CsCl-type NdZn(100)/hexagonal MoSe2(0001) / ML-r2SCAN+rVV10 with HSE06 band edges (remark: this method failed a lab check; 4f levels left out) / n-type Schottky barrier height 0.47 eV
a-YO0.91N0.39–1L MoTe2 interface / ML-r2SCAN with hybrid band edges (remark: a learned potential made the glass; this method failed a lab check) / conduction-band offset ΔE_c (Y1O0.91N0.39 relative to MoTe2) 2.17 eV
InGaS3(1 0 0) surface (C2/m), from the bulk band edges / ML-HSE06 / valence band maximum below the vacuum level 6.83 eV
glassy Te96Sb4 / ML-r2SCAN with HSE06's shift (remark: a learned potential made the glass; this method failed a lab check) / estimated optical band gap E_g from the Tauc plot 0.45 eV
Na5InS4 (P21/m) / ML-r2SCAN / optical dielectric constant 3.69
Bi(0001)/Ta3N5(110) (pseudobrookite type) interface / ML-r2SCAN+rVV10 with HSE06 band edges / n-type Schottky barrier height 0.46 eV
RbNi2In9 (P6/mmm) / ML-r2SCAN / estimated band gap E_g 0.00 eV
YIn3 on GaP(001) / ML-r2SCAN with HSE06 band edges (remark: this method failed a lab check) / n-type Schottky barrier height 0.85 eV
1L MoS2 supported on Ni(111) / ML-r2SCAN+rVV10 with HSE06 band edges (remark: this method failed a lab check) / n-type Schottky barrier height 0.77 eV
Ag(001)/YF3(001) (β-YF3 type) interface / ML-r2SCAN+rVV10 with HSE06 band edges / n-type Schottky barrier height 4.27 eV
K6InTe4Br (P63mc) / ML-r2SCAN and r2SCAN+rVV10 / static ε_r 7.2
amorphous Fe80B15Nb5 / ML-r2SCAN (remark: a learned potential made the glass; the modulus is about 15% above a fully relaxed glass's) / elastic modulus 161 GPa
Zr4TeO11 (Pmm2) / ML-HSE06 / estimated band gap E_g 4.24 eV
glassy S91Al9 / ML-r2SCAN with HSE06's shift (remark: a learned potential made the glass; this method failed a lab check) / estimated optical band gap E_g from the Tauc plot 2.35 eV
NaLi5MgH8 (Pbam) / ML-r2SCAN+rVV10 / estimated band gap E_g 4.19 eV
MgMn2Sn2SeS4 (Pbcm) / ML-r2SCAN+rVV10 / incompressibility 51.4 GPa